# Neural-network predictions for real and hypothetical materials (not calculations)

When Sr2Cd3Zn (Cm) is calculated with ML-r2SCAN meta-GGA, the average volume per atom is 27.4 Å^3/atom.